Machine-learning estimates, not calculations

Compound; Method; Remark; Work of separation [J/m²]
Al(100) [Fm-3m] on Mo3Ge(100) [Pm-3n]; estimated r2SCAN+rVV10; -; 3.8
YPt3(100) [Pm-3m] on C(0001) [P63/mmc]; estimated r2SCAN+rVV10; -; 0.7
Pm-3m ZrRh3(110) on Cmcm TaB(010); estimated r2SCAN+rVV10; -; 5.6
Pt(111) [Fm-3m] on Ba4Ta2O9(0001) [P63/m]; estimated r2SCAN+rVV10; this method failed a lab check: work of separation; 0.7
CuAl(11-2) [C2/m] on BaMg2P2(10-11) [P-3m1]; estimated r2SCAN+rVV10; this method failed a lab check: work of separation; 1.2
HoRh(100) [Pm-3m] on Ac2O3(0001) [P-3m1]; estimated r2SCAN+rVV10; this method failed a lab check: work of separation; 1.7
Mo2GaC(10-12) [P63/mmc] on VN(100) [Fm-3m]; estimated r2SCAN+rVV10; -; 2.4
Cmcm TiSi2(021) on I41/amd Sn(101); estimated r2SCAN+rVV10; -; 1.5
RhTe(10-11) [P63/mmc] on V6Si5(010) [Ibam]; estimated r2SCAN+rVV10; -; 3.3
ZrNi3(0001) [P63/mmc] on Ta(110) [Im-3m]; estimated r2SCAN+rVV10; -; 4.6
Fm-3m LaS(100) on Fdd2 Sr3As4(110); estimated r2SCAN+rVV10; this method failed a lab check: work of separation; 0.9
LaPb3(100) [Pm-3m] on TiAlN2(001) [P4/mmm] [rock salt (100)]; estimated r2SCAN+rVV10; -; 1.3
ZrS(001) [P4/nmm] on PbTiO3(210) [P4mm]; estimated r2SCAN+rVV10; this method failed a lab check: work of separation; 1.2
Ag3PS4(100) [Pmn21] on AlSb(110) [F-43m]; estimated r2SCAN+rVV10; -; 0.9
Cmcm NbB(010) on Fm-3m Pd(111); estimated r2SCAN+rVV10; -; 5.2
Pm-3m ScPt(110) on P4132 Ta3Al2C(110); estimated r2SCAN+rVV10; -; 3.3